{"compound": "Rh2Mg2Sb", "space_group": "P4/mbm, No. 127", "method": "ML-DFT-r2SCAN", "estimated band gap [eV]": 0.00}
{"compound": "Cu2UO10As2", "space_group": "C2/m, No. 12", "method": "ML-DFT-r2SCAN", "estimated band gap [eV]": 1.47}
{"compound": "Zn3Cd2O5", "space_group": "Pmn21, No. 31", "method": "ML-DFT-r2SCAN", "estimated band gap [eV]": 0.40}
{"compound": "RuMnSi5", "space_group": "Imma, No. 74", "method": "ML-DFT-r2SCAN", "estimated band gap [eV]": 0.00}
{"compound": "GaNi2Si", "space_group": "P1, No. 1", "method": "ML-DFT-r2SCAN", "estimated band gap [eV]": 0.00}
{"compound": "LiV4O5F7", "space_group": "P1", "method": "ML-r2SCAN+U+rVV10", "estimated band gap [eV]": 1.12}
{"compound": "Ta3Pa2Ge3", "space_group": "Fmmm, No. 69", "method": "ML-DFT-r2SCAN", "estimated band gap [eV]": 0.00}
{"compound": "gallium antimonate", "space_group": "C2221, No. 20", "method": "ML-DFT-r2SCAN", "estimated band gap [eV]": 2.09}